Learned estimates of DFT results for real and hypothetical materials (not first-principles results).

According to ML-r²SCAN with HSE06 band edges, Rh2Sn on c-BN(110) (remark: this method failed a lab check) has a barrier height Φ_Bn of 2.86 eV. At the ML-r²SCAN with HSE06 band edges level, dimolybdenum nitride/6H-SiC(0001) (remark: this method failed a lab check) shows a barrier height Φ_Bn of 1.19 eV.